Hf3W on amorphous HfO2 with 2 O/nm² between them was studied in ML-r2SCAN meta-GGA (remark: a learned potential made the glass), where its unrelaxed W_ad equals 3.7 J/m².